Approximate values: calculated results with some random noise added.

The approximate r²SCAN data give the impurity segregation energy (interface minus bulk In₀.₅Al₀.₅P) for Se in place of P at the interface of In0.5Al0.5P on In0.5Ga0.5P(001) (1.55×10¹⁴ per cm²) as about 0.08 eV.
Applied to manganese sitting on aluminum or gallium sites where the Al₀.₂₅Ga₀.₇₅N layer meets the underlying GaN(0001) (2.85×10¹⁴ per cm²), approximate r²SCAN gives the impurity segregation energy (interface minus bulk Al₀.₂₅Ga₀.₇₅N) as -0.06 eV.
In this work, the impurity segregation energy (interface minus bulk In₀.₅Al₀.₅As) for carbon sitting on arsenic or phosphorus sites where the In₀.₅Al₀.₅As layer meets the underlying InP(001) (0.72×10¹⁴ per cm²) at the approximate r²SCAN level is about 0.2 eV.
The approximate r²SCAN E(impurity at interface) − E(impurity in bulk Ge) for aluminum occupying Ge or Si lattice sites at the interface of germanium on (110)-oriented silicon (1.59×10¹⁴ per cm²) is about 0.0 eV.
The approximate HSE06 value of the E(impurity at interface) − E(impurity in bulk Ge) for Ga in place of Ge or Si at the interface of Si0.5Ge0.5 on Ge(001) (1.55×10¹⁴ per cm²) (remark: the alloy is an ordered stand-in) is about 0.01 eV.
We consider the fluorine interstitial at the interface between Al₀.₂₅Ga₀.₇₅As and the GaAs(001) substrate (1.56×10¹⁴ per cm²), for which the approximate r²SCAN impurity segregation energy (interface minus bulk GaAs) is about -0.57 eV.
Within the approximate r²SCAN approximation, the impurity segregation energy (interface minus bulk In₀.₂₅Ga₀.₇₅As) for the hydrogen interstitial at the interface between In₀.₂₅Ga₀.₇₅As and the GaAs(001) substrate (1.56×10¹⁴ per cm²) takes the value about 0.0 eV.
